ML estimates for materials that may not exist (not calculations)

Calculations on orthorhombic Ba1 Fe2 N1 Si1 in No. 63 with ML-DFT (r2SCAN) yield a minimum unscreened plasma frequency of 0.97 eV.

Calculations on orthorhombic lanthanum magnesium chloride LaMg5Cl7 in No. 44 with ML-DFT (r2SCAN) yield a minimum unscreened plasma frequency of 0.11 eV.

Calculations on HgPd5Si3 in Cmcm with ML-DFT (r2SCAN) yield a minimum unscreened plasma frequency of 3.46 eV.

Calculations on hexagonal Ag2 C1 Mn1 in No. 194 with ML-DFT (r2SCAN) yield a minimum unscreened plasma frequency of 2.83 eV.

With ML-DFT (r2SCAN), we obtain for orthorhombic sodium copper telluride Na3Cu4Te4 in No. 55 a minimum unscreened plasma frequency of 0.55 eV.

Calculations on orthorhombic Eu-Sc-Hg compound Eu2ScHg3 in No. 65 with ML-DFT (r2SCAN) yield a minimum unscreened plasma frequency of 2.64 eV.

With ML-DFT (r2SCAN), we obtain for SrScFe2Zn in P6/mmm a minimum unscreened plasma frequency of 1.51 eV.

With ML-r²SCAN+rVV10, we obtain for orthorhombic scandium nickel phosphide Sc2NiP in No. 63 a minimum unscreened plasma frequency of 1.30 eV.

Calculations on tetragonal Y-Pt-In compound YPtIn5 in No. 123 with ML-DFT (r2SCAN) yield a minimum unscreened plasma frequency of 4.35 eV.

With ML-DFT (r2SCAN), we obtain for tetragonal Mg-In-Sn compound Mg4In2Sn in No. 121 a minimum unscreened plasma frequency of 5.13 eV.

Calculations on orthorhombic Ir-Mo-Fe compound IrMo2Fe in No. 65 with ML-DFT (r2SCAN) yield a minimum unscreened plasma frequency of 4.38 eV.

Calculations on Hf4CaAsN2 in Amm2 with ML-DFT (r2SCAN) yield a minimum unscreened plasma frequency of 2.14 eV.

With ML-DFT (r2SCAN), we obtain for rhombohedral Zr-Cd-In compound Zr2CdIn in No. 166 a minimum unscreened plasma frequency of 3.15 eV.

Calculations on orthorhombic zirconium palladium phosphide ZrPd5P2 in No. 71 with ML-DFT (r2SCAN) yield a minimum unscreened plasma frequency of 2.93 eV.

With ML-DFT (r2SCAN), we obtain for ZrAuSn2 in P4/nmm a minimum unscreened plasma frequency of 3.71 eV.

Calculations on tetragonal tantalum niobium silicide TaNb4Si3 in No. 140 with ML-DFT (r2SCAN) yield a minimum unscreened plasma frequency of 2.53 eV.

Calculations on monoclinic Ca-Rh-Al compound Ca2Rh3Al2 in No. 12 with ML-DFT (r2SCAN) yield a minimum unscreened plasma frequency of 2.72 eV.

With ML-DFT (r2SCAN), we obtain for tetragonal Ni-Rh-Cs compound Ni4RhCs in No. 123 a minimum unscreened plasma frequency of 1.90 eV.

Calculations on hexagonal platinum nickel germanide PtNi2Ge in No. 194 with ML-DFT (r2SCAN) yield a minimum unscreened plasma frequency of 3.19 eV.

With ML-DFT (r2SCAN), we obtain for La3RuAl3Ge2 in P-62m a minimum unscreened plasma frequency of 2.01 eV.

With ML-DFT (r2SCAN), we obtain for orthorhombic yttrium silicide Y4Si7 in No. 20 a minimum unscreened plasma frequency of 2.18 eV.

Calculations on orthorhombic calcium platinum silicide Ca3Pt7Si4 in No. 44 with ML-DFT (r2SCAN) yield a minimum unscreened plasma frequency of 2.31 eV.

With ML-DFT (r2SCAN), we obtain for orthorhombic Ag4 Ba3 Ga6 I1 Nb2 Zr4 in No. 65 a minimum unscreened plasma frequency of 1.01 eV.

With ML-DFT (r2SCAN), we obtain for La2Ni4InPd3 in P-4m2 a minimum unscreened plasma frequency of 2.55 eV.

Calculations on Mn3ScIr12 in P4/mmm with ML-DFT (r2SCAN) yield a minimum unscreened plasma frequency of 3.53 eV.

Calculations on trigonal C2 La3 Sc1 Te2 in No. 156 with ML-DFT (r2SCAN) yield a minimum unscreened plasma frequency of 0.54 eV.

With ML-DFT (r2SCAN), we obtain for monoclinic molybdenum manganese arsenide MoMnAs2 in No. 11 a minimum unscreened plasma frequency of 1.62 eV.

Calculations on Nb2BN in Cmcm with ML-DFT (r2SCAN) yield a minimum unscreened plasma frequency of 3.88 eV.

With ML-DFT (r2SCAN), we obtain for tetragonal Mn-Pd-Al compound Mn2Pd9Al in No. 123 a minimum unscreened plasma frequency of 4.05 eV.

Calculations on ScLaPt2 in Aea2 with ML-DFT (r2SCAN) yield a minimum unscreened plasma frequency of 3.37 eV.

With ML-DFT (r2SCAN), we obtain for orthorhombic rubidium yttrium niobium germanide RbY4Nb3Ge6 in No. 63 a minimum unscreened plasma frequency of 1.05 eV.

With ML-DFT (r2SCAN), we obtain for tetragonal As1 Pt5 Sb1 in No. 123 a minimum unscreened plasma frequency of 4.02 eV.